{"compound": "PdCu8(112) slab", "space_group": "I4/m, no. 87", "method": "an ML model of the study of adsorption in HSE06 (starting from r2SCAN's structures)", "adsorption energy of CO by HSE06 [eV]": -1.20}
{"compound": "Co in Pd at 600 K", "method": "ML-r2SCAN meta-GGA", "free energy of segregation to grain boundaries [eV]": -0.17}